{"compound": "Al0.75Ga0.25As0.3125P0.5625Sb0.125/Ge0.65625Sn0.34375 heterostructure grown on Si0.21875Ge0.78125(110)", "method": "ML-HSE06+SOC", "estimated Eg(Al0.75Ga0.25As0.3125P0.5625Sb0.125) [eV]": 1.7}
{"compound": "GaSb/In0.5Ga0.5As0.4375Sb0.5625 heterostructure grown on InP(001)", "method": "ML-HSE06+SOC", "estimated Eg(GaSb) [eV]": 0.7}
{"compound": "InAs/In0.625Al0.1875Ga0.1875As0.75Sb0.25 heterostructure grown on In0.0625Al0.4375Ga0.5As0.5Sb0.5(001)", "method": "ML-HSE06+SOC", "estimated Eg(InAs) [eV]": 0.32}
{"compound": "Ga0.375In0.625P/MgS heterostructure grown on GaAs(001)", "method": "ML-HSE06+SOC", "estimated Eg(In0.625Ga0.375P) [eV]": 1.8}
{"compound": "ZnSe/Mg0.875Cd0.125S heterostructure grown on InP(001)", "method": "ML-HSE06+SOC", "estimated Eg(ZnSe) [eV]": 1.9}
{"compound": "Cd0.125Zn0.875Se/Al0.875In0.125As heterostructure grown on In0.25Ga0.75As(110)", "method": "ML-HSE06+SOC", "estimated Eg(Zn0.875Cd0.125Se) [eV]": 2.0}
{"compound": "In0.625Ga0.375As0.9375P0.0625/Al0.75In0.25As heterostructure grown on InP(110)", "method": "ML-HSE06+SOC", "estimated Eg(In0.625Ga0.375As0.9375P0.0625) [eV]": 0.6}
{"compound": "Al0.5625Ga0.4375Sb/In0.75Al0.25As0.75Sb0.25 on InP(001)", "method": "ML-HSE06+SOC", "estimated Eg(Al0.5625Ga0.4375Sb) [eV]": 1.0}
{"compound": "In0.5625Al0.125Ga0.3125As/InP heterostructure grown on InP(110)", "method": "ML-HSE06+SOC", "estimated Eg(In0.5625Al0.125Ga0.3125As) [eV]": 0.8}
{"compound": "In0.5Ga0.5Sb/AlAs0.25Sb0.75 on InP(001)", "method": "ML-HSE06+SOC", "estimated Eg(In0.5Ga0.5Sb) [eV]": 0.30}
{"compound": "GaSb0.3125As0.6875/CdS heterostructure grown on In0.25Ga0.75As(110)", "method": "ML-HSE06+SOC", "estimated Eg(GaAs0.6875Sb0.3125) [eV]": 0.8}
{"compound": "CdS/GaAs0.5Sb0.5 on GaSb(110)", "method": "ML-HSE06+SOC", "estimated Eg(CdS) [eV]": 1.7}
{"compound": "GaP0.9375As0.0625/In0.4375Al0.25Ga0.3125P heterostructure grown on InP(001)", "method": "ML-HSE06+SOC", "estimated Eg(GaAs0.0625P0.9375) [eV]": 0.7}
{"compound": "Si0.125Ge0.875/Si0.59375Ge0.3125Sn0.09375 on Si(001)", "method": "ML-HSE06+SOC", "estimated Eg(Si0.125Ge0.875) [eV]": 0.53}
{"compound": "In0.625Al0.375As0.3125P0.6875/Al0.8125In0.1875P heterostructure grown on MgS(110)", "method": "ML-HSE06+SOC", "estimated Eg(In0.625Al0.375As0.3125P0.6875) [eV]": 1.7}
{"compound": "Al0.6875In0.3125As/InAs heterostructure grown on InP(110)", "method": "ML-HSE06+SOC", "estimated Eg(In0.3125Al0.6875As) [eV]": 1.6}
{"compound": "Cd0.875Hg0.125Te/Hg0.5Cd0.5Se0.0625Te0.9375 heterostructure grown on Hg0.25Cd0.75Te(001)", "method": "ML-HSE06+SOC", "estimated Eg(Hg0.125Cd0.875Te) [eV]": 1.0}
{"compound": "InAs/In0.3125Al0.375Ga0.3125As0.3125Sb0.6875 heterostructure grown on GaSb(001)", "method": "ML-HSE06+SOC", "estimated Eg(InAs) [eV]": 0.26}
{"compound": "InSb0.0625As0.9375/Ga0.5625In0.4375Sb heterostructure grown on GaSb(001)", "method": "ML-HSE06+SOC", "estimated Eg(InAs0.9375Sb0.0625) [eV]": 0.18}
{"compound": "In0.0625Ga0.9375As0.8125Sb0.1875/In0.5625Al0.1875Ga0.25As heterostructure grown on InP(001)", "method": "ML-HSE06+SOC", "estimated Eg(In0.0625Ga0.9375As0.8125Sb0.1875) [eV]": 0.6}
{"compound": "AlP0.1875As0.8125/AlP heterostructure grown on GaAs(001)", "method": "ML-HSE06+SOC", "estimated Eg(AlAs0.8125P0.1875) [eV]": 2.0}
{"compound": "AlSb0.4375As0.5625/Al0.625Ga0.375As0.5Sb0.5 heterostructure grown on InP(001)", "method": "ML-HSE06+SOC", "estimated Eg(AlAs0.5625Sb0.4375) [eV]": 1.6}
{"compound": "In0.1875Ga0.8125As/Al0.25Ga0.75As on Zn0.3125Cd0.6875Se(110)", "method": "ML-HSE06+SOC", "estimated Eg(In0.1875Ga0.8125As) [eV]": 0.39}
{"compound": "In0.375Al0.625N/Al0.0625Ga0.9375N on In0.0625Al0.9375N(0001)", "method": "ML-HSE06+SOC", "estimated Eg(In0.375Al0.625N) [eV]": 2.6}